Surrogate-model predictions for possibly hypothetical materials:

When BiCd2Y5 [I4/mcm, #140] is calculated with ML-r2SCAN, the elastic constant (C44) is 41 GPa.

We ran ML-r2SCAN on CuCaSrS3 [Cmcm, #63] and found that its elastic constant (C44) is 6 GPa.